Machine-learning estimates, not calculations

BeO, N atom at an interstitial site in charge state 0, wurtzite
functional: ML-predicted HSE06
kinetic barrier to long-range diffusion: 1.9 eV

CdTe (space group F-43m), interstitial Sn diffusion, zinc-blende, charge +2
functional: ML-r2SCAN
migration barrier: 0.85 eV

4H-SiC, +2 state of diffusing O interstitials
functional: ML-HSE06
rate-limiting migration barrier: 3.17 eV

rutile TiO2, interstitial P atom [-1]
functional: ML-predicted r2SCAN
activation energy for migration: 1.18 eV

silicon, La on interstitial sites, q = +1
functional: ML-estimated HSE06
energy barrier for diffusion (excluding formation): 1.49 eV